Machine-learning estimates, not calculations

GeS(100) on top of Bi12GeO20(110); ML-estimated r²SCAN+rVV10; interface separation energy: 0.35 J m-2
P-62m Pd2Si(11-21) on I4/mmm In(101); ML-estimated r²SCAN+rVV10; interface separation energy: 1.85 J m-2
ZrTe(10-11) on top of Ta2C(01-11); ML-estimated r²SCAN+rVV10; interface separation energy: 2.69 J m-2
Al(111) on top of Lu2Sn2O7(110); ML-estimated r²SCAN+rVV10 (remark: this method failed a lab check: work of separation); interface separation energy: 1.5 J m-2